1. Ca$_{2}$ZnO$_{2}$Br$_{2}$ (2L): ML-r2SCAN+rVV10 (remark: this method failed a lab check) work of separation 0.289 J m⁻²
2. Ta$_{2}$Se$_{3}$ (2L): ML-r2SCAN+rVV10 (remark: this method failed a lab check) work of separation 0.356 J m⁻²
3. CrCu$_{2}$Te$_{4}$ (2L): ML-r2SCAN+rVV10 (remark: this method failed a lab check) work of separation 0.394 J m⁻²
4. ZnSeO$_{3}$(H$_{2}$O) (2L): ML-r2SCAN+rVV10 (remark: this method failed a lab check) work of separation 0.267 J m⁻²
5. Mg$_{2}$Ga$_{2}$Se$_{5}$ (2L): ML-r2SCAN+rVV10 (remark: this method failed a lab check) work of separation 0.250 J m⁻²
6. MnOCl$_{2}$ (2L): ML-r2SCAN+rVV10 (remark: this method failed a lab check) work of separation 0.220 J m⁻²
7. WCu$_{2}$Se$_{4}$ (2L): ML-r2SCAN+rVV10 (remark: this method failed a lab check) work of separation 0.311 J m⁻²
8. PtI$_{4}$ (2L): ML-r2SCAN+rVV10 (remark: this method failed a lab check) work of separation 0.267 J m⁻²
9. TaSe$_{3}$ (2L): ML-r2SCAN+rVV10 (remark: this method failed a lab check) work of separation 0.381 J m⁻²
10. MoCu$_{2}$Te$_{4}$ (2L): ML-r2SCAN+rVV10 (remark: this method failed a lab check) work of separation 0.344 J m⁻²
11. IrS$_{2}$ (2L): ML-r2SCAN+rVV10 (remark: this method failed a lab check) work of separation 0.558 J m⁻²
12. SrB$_{2}$Se$_{6}$ (2L): ML-r2SCAN+rVV10 (remark: this method failed a lab check) work of separation 0.353 J m⁻²
13. ZrNI (2L): ML-r2SCAN+rVV10 (remark: this method failed a lab check) work of separation 0.261 J m⁻²
14. bilayer TlNH3F3: ML-r2SCAN+rVV10 (remark: this method failed a lab check) work of separation 0.520 J m⁻²
15. NiCl(OH) (2L): ML-r2SCAN+rVV10 (remark: this method failed a lab check) work of separation 0.460 J m⁻²
16. SiTe$_{2}$ (2L): ML-r2SCAN+rVV10 (remark: this method failed a lab check) work of separation 0.296 J m⁻²